Machine-learning estimates, not calculations

silicon, C_Si-P_Si complex; ML-predicted HSE06; binding energy (positive if they attract) (C_Si(0) + P_Si(+1) + e⁻ → C_Si–P_Si(0)): -0.09 eV
BeO in P63mc, As migration by the vacancy mechanism, wurtzite, on O's site, paired with a vacancy of O, charge -1; ML-r2SCAN; activation energy for migration: 4.83 eV
β-Ga2O3, single Sc atom replacing Ga immediately neighbouring the Ta-on-Ga substitution; ML-HSE06 (remark: shallow levels aren't counted); +2/+1 thermodynamic level below the CBM: 0.86 eV
zircon-type HfSiO4, nearest-neighbor pair of interstitial F and substitutional Al on the Hf sublattice; ML-predicted HSE06; neutral complex dissociation energy: 1.65 eV